Ag4 Al3 (space group P-1, no. 2) / ML-r2SCAN / visible light transmittance of a 10 nm film: 19.3 %
Cr15 P9 Tl1 Yb2 (space group P4/mmm, no. 123) / ML-r2SCAN / N(EF) with SOC: 0.602 per eV per atom
Au1 Ba3 Ca1 In1 Ni9 Zn7 (space group P4mm, no. 99) / ML-r2SCAN / absorption cross section per unit volume of a small sphere in water from 400 to 700 nm: 22.3 μm²/μm³
Ba1 Ca1 Li12 Mo3 O16 (space group I-43m, no. 217) / ML-r2SCAN / αh: 6.7
Mn1 Se1 Te1 (space group R3, no. 146) / ML-r2SCAN / F_vib(100 K): 17.4 meV per atom
In2 Ru1 (space group Fddd, no. 70) / ML-r2SCAN / electronic density of states at the Fermi level N(EF): 0.241 per eV per atom
Au4 C3 (space group R-3m, no. 166), point defect Sb_C, at the chemical potential limit most favorable to the defect / ML-r2SCAN with HSE06 band edges (remark: further charges may be stable) / energy of formation for net charge 0 with the electron chemical potential at the VBM: 3.08 eV
Be2 Ni1 Y1 (space group R-3m, no. 166) / ML-r2SCAN / interband part of Im ε(ω) at a photon energy of 1.25 eV: 22.9
ordered MgSe0.75S0.25 (space group P-43m, no. 215), point defect V_S / ML-r2SCAN+rVV10 with HSE06 band edges (remark: further charges may be stable) / acceptor level (0/-) below Ec: 0.01 eV
Cd1 K2 O2 (space group C2/m, no. 12) / ML-r2SCAN+rVV10 / DOS effective mass m*_DOS (holes): 8.7 m_0
Pt4 Rh4 Zr1 (space group Cm, no. 8) / ML-r2SCAN / largest intraband plasma frequency: 4.43 eV
Ac1 Ga2 O8 Ta1 (space group I-4m2, no. 119) / ML-r2SCAN+U shifted to the HSE06 gap / long-wavelength refractive index: 1.95
As1 O6 V2 (space group P2_12_12_1, no. 19) / ML-r2SCAN+U shifted to the HSE06 gap / optical anisotropy Δn in the long-wavelength limit: 0.180
Cs2CrO4 (dicesium chromate) (space group P-3m1, no. 164) / ML-r2SCAN / maximum integrated spin magnetization within an atomic sphere: 1.04 μ_B
Mg2SnGeN4 (space group Pbcm), at 300 K / ML-r2SCAN / anharmonic phonon linewidth as a percentage of phonon frequency (weighted by heat capacity): 0.58
C32H40N2S2 (space group P-1, no. 2) / ML-r2SCAN+rVV10 / largest phonon band gap: 1197 cm⁻¹
Pb4Pd(SO4)2(OH)6 (space group P-1) / ML-r2SCAN and HSE06 / refractive index anisotropy (Δn): 0.073
(111) F6 O1 Si1 Ti1 surface (space group P1, no. 1), from the bulk band edges / ML-r2SCAN / electron affinity: 5.95 eV
Ba4 Cu3 Mn1 (space group Pmm2, no. 25) / ML-r2SCAN / visible light transmittance of a 10 nm film: 41.2 %
As9 Cd4 Mg8 Rb3 (space group P-1, no. 2) / ML-r2SCAN+rVV10 / largest phonon band gap: 12 cm⁻¹
ThNBr (space group P4/nmm) / ML-r2SCAN+SOC / coefficient α of the linear-in-k spin splitting in the conduction band: 0.0000 eV Å
B2 Cr1 Dy1 O6 (space group R-3, no. 148) / ML-r2SCAN+U and HSE06 / integrated molar absorption coefficient of the strongest IR band: 5769 km/mol
Hf-W-Nb-O glass (cation ratio Hf:W:Nb = 44:38:18) / ML-r2SCAN+rVV10 (remark: a learned potential made the glass) / average cation coordination number: 5.63
Li3BN2 (space group P21/c), S on N's site / ML-r2SCAN with HSE06 band edges (remark: further charges may be stable) / acceptor level (0/-) below Ec: 1.33 eV